Crystal & Symmetry & Case & Method & Remark & Result \\
\hline
β-In0.5Ga1.5O3/β-In0.25Ga1.75O3 on β-Ga2O3(001) & - & - & an ML model of a dielectric-dependent hybrid + spin-orbit coupling & this method failed a lab check & E$_{v}$(β-In$_{0.5}$Ga$_{1.5}$O$_{3}$) - E$_{v}$(β-In$_{0.25}$Ga$_{1.75}$O$_{3}$) 0.11 eV \\
Sb$_{9}$Si$_{2}$BiAs$_{6}$ & Imm2, No. 44 & (010) facet & an ML model of the study of adsorption in HSE06+D4 (starting from r2SCAN's structures) & - & HSE06-D4 E$_{ad}$ of N 1.09 eV \\
Mn$_{2}$Ga$_{3}$Co$_{2}$IrRu$_{2}$ & Pc, No. 7 & - & ML-r2SCAN & - & formation energy -0.28 eV/atom \\
β-AlGaO$_{3}$/β-Ga$_{0.5}$Al$_{1.5}$O$_{3}$ heterojunction, (001) orientation, at the in-plane lattice constant of β-AlGaO$_{3}$ & - & - & an ML model of a dielectric-dependent hybrid + spin-orbit coupling & this method failed a lab check & E$_{v}$(β-AlGaO$_{3}$) - E$_{v}$(β-Al$_{1.5}$Ga$_{0.5}$O$_{3}$) 0.17 eV \\
Pd$_{8}$Cu & I4/mmm, No. 139 & - & ML-r2SCAN & - & modulus of rigidity (G) 51 GPa \\
amorphous Ga54Zn46 oxide & - & - & ML-r2SCAN+rVV10 & a learned potential made the glass & E$_{form}$ -1.82 eV/atom \\
Mg solute in Mo at 800 K & - & - & ML-r2SCAN & - & grain-boundary segregation free energy ΔG$_{seg}$ -0.49 eV \\
GeAs$_{2}$S$_{6}$ & Imma, No. 74 & - & ML-r2SCAN & - & isotropic average of the lattice thermal conductivity tensor at room temperature without isotopic disorder (phonon Boltzmann equation, r2SCAN meta-GGA) 2.52 W/m-K \\